A fitted model's guesses for known or invented materials (not simulated directly):

We ran ML-r2SCAN on the PdRu/a-Al2O3 interface (remark: a learned potential made the glass) and found that its unrelaxed work of separation is 1.07 J/m².
We ran ML-r2SCAN on the crystalline Pd3Sn/a-HfO2 interface (remark: a learned potential made the glass) and found that its unrelaxed work of separation is 0.76 J/m².
We ran ML-r2SCAN on Ba3Cr on amorphous Al2O3 (remark: a learned potential made the glass) and found that its unrelaxed work of separation is 2.48 J/m².
When the Re3Pt/a-Al2O3 interface is calculated with ML-r2SCAN (remark: a learned potential made the glass), the unrelaxed work of separation is 1.75 J/m².
We ran ML-r2SCAN on the Cd3Ba/a-ZrO2 interface (remark: a learned potential made the glass) and found that its unrelaxed work of separation is 1.66 J/m².
We ran ML-r2SCAN on crystalline HfSc on amorphous ZrO2 (remark: a learned potential made the glass) and found that its unrelaxed work of separation is 4.96 J/m².
When the Au3Cr/a-ZrO2 interface is calculated with ML-r2SCAN (remark: a learned potential made the glass), the unrelaxed work of separation is 1.29 J/m².
We ran ML-r2SCAN on the crystalline CoTaC2/a-HfSiO4 interface (remark: a learned potential made the glass) and found that its unrelaxed work of separation is 1.01 J/m².